Values estimated by a neural network.

ML-DFT-HSE06 gives FeCo4Ni3 [P4/mmm] a predicted E_gap of 0.0 eV.

ML-DFT-HSE06 predicts that orthorhombic Ba6La4Nb3VO22 [P212121] has a predicted E_gap of 4.2 eV.